Surrogate-model predictions

When a beryllium–chlorine defect pair (BeAl–ClO) in alpha-alumina (R-3c) is calculated with estimated HSE06 hybrid DFT (remark: shallow levels aren't counted), the E(2+/+) - E_VBM is 0.79 eV. When F on O's site next to interstitial Cu in monoclinic HfO2 (P21/c) is calculated with ML-predicted HSE06 hybrid DFT (remark: shallow levels aren't counted), the E(2+/0) - E_VBM is 4.49 eV.